Estimated by a model fitted to DFT

Crystal; Theory; Remark; Interfacial work of separation [J/m^2]
tetragonal NbPd3(112)/cubic K2SiF6(111) stack; estimated r²SCAN+rVV10; this method failed a lab check: work of separation; 0.41
Ta(110) on RuB2(210) (ruthenium diboride structure); estimated r²SCAN+rVV10; this method has passed no lab check, and failed one on pairs that react; 5.04
tetragonal NbP(001)/tetragonal Ba3TiS5(001) stack; estimated r²SCAN+rVV10; this method failed a lab check: work of separation; 1.25
hexagonal Na3As(10-10)/cuprite Cu2O(111) stack; estimated r²SCAN+rVV10; -; 0.92